Estimated by a model fitted to DFT

Formula & System & Theory & Result \\
\hline
ZrSiO4 & Pd in interstitial configuration with charge 0, zircon-type & ML-estimated r2SCAN & migration barrier 0.14 eV \\
zinc-blende GaAs & Hf on Ga's site next to S on As's site & ML-HSE06 & binding energy, neutral complex from neutral partners 0.3 eV \\